# Approximate values from a learned model for materials that may not exist (not simulated directly)

C5H6FN3O3 (space group P21/m), F vacancy by ML-HSE06 (remark: further charges may be stable) => ε(+/0) − Ev 1.31 eV
GaCu5PbO6 (space group P1, No. 1) by ML-HSE06 => predicted VBM–CBM gap 1.91 eV
glassy Ga0.56Ti0.44Ox by ML-r2SCAN+rVV10 (remark: a learned potential made the glass) => E_form -2.63 eV per atom
glassy TaBaBOx (Ta:Ba:B = 88:7:5) by ML-r2SCAN+rVV10 (remark: a learned potential made the glass) => E 84 GPa